Estimated by a model fitted to DFT

With ML-HSE06, we obtain for In on Al's site next to interstitial N in α-Al2O3 (R-3c) (remark: shallow levels aren't counted) a position of the +1/0 level above the VBM of 2.79 eV. Calculations on Ca on B's site next to Si on B's site in cubic BN with surrogate HSE06 yield an equilibrium binding energy at the valence band's top of -0.15 eV. With ML-predicted HSE06, we obtain for Ge on interstitial sites in the 0 charge state in SnO (tetragonal) an energy barrier for diffusion (excluding formation) of 0.84 eV. With ML-predicted HSE06, we obtain for the Al_Si-V_Si complex in low quartz (SiO2) a reaction energy gain for Al_Si(-1) + v_Si(-2) → Al_Si–v_Si(-3) of -0.62 eV. With ML-predicted HSE06, we obtain for Ag substituting for Si next to Sc in place of one Si atom in diamond cubic Si (Fd-3m) (remark: shallow levels aren't counted) a 0/-1 level relative to the VBM of 0.79 eV. Calculations on the Ni_W substitutional defect and a vacancy on the S sublattice on neighbouring sites in bulk 2H-WS2 with ML-predicted HSE06 yield a binding energy for Ni_W(-2) + v_S(-1) → Ni_W–v_S(-3) of 0.26 eV. Calculations on Ti_Zr bound to a nearest-neighbour Zr vacancy in charge state -4 in tetragonal ZrO2 with estimated HSE06 yield a migration barrier of 2.99 eV. With ML-estimated HSE06, we obtain for substitutional P on the Si site as a nearest neighbour of an interstitial Na atom in β-Si3N4 (remark: shallow levels aren't counted) a thermodynamic charge transition level (+2/0) from the valence band of 2.91 eV. With surrogate HSE06, we obtain for Cl on Si's site next to O on C's site in 3C-SiC a binding energy (positive if they attract) (Cl_Si(+1) + O_C(+2) → Cl_Si–O_C(+3)) of 0.63 eV. With estimated HSE06, we obtain for a complex of beryllium in place of one hafnium atom and lanthanum on the zirconium site in HfZrO4 (Pc) (an ordered alloy) a binding energy of the 0 complex of 1.63 eV. Calculations on the interstitial N atom, q = -3 in tetragonal SrTiO3 with ML-estimated r2SCAN yield a hopping barrier for long-range diffusion of 1.64 eV. Calculations on a single As atom replacing Si and one N atom in place of a host Ge atom on neighbouring sites in zinc-blende SiGe (F-43m) (an ordered alloy) with ML-predicted HSE06 yield a pair binding energy at total charge 0 of 1.26 eV.